Formula, Functional, Remark, Static dielectric constant
"glassy Ge–Al–B–O (22.4 at.% Ge, 11.7 at.% Al, 1.4 at.% B and 64.5 at.% O)", ML-r²SCAN, a learned potential made the glass, 6.9